Surrogate-model predictions

Task: estimate the ML-HSE06 result for F at a Si site next to the Si vacancy in 4H-SiC (P63mc).
Answer: stabilization energy of the pair in F_Si(+1) + v_Si(-1) → F_Si–v_Si(0) 2.13 eV

Task: estimate the ML-estimated HSE06 result for the Lu_Hf-W_Hf complex in HfO2 (Pca21).
Answer: binding energy in the neutral charge state 3.15 eV

Q: What does surrogate HSE06 give for a complex of a K interstitial and an extra, interstitial K atom in beta-Ga2O3 (C2/m)?
A: The binding energy in the neutral charge state is -0.24 eV.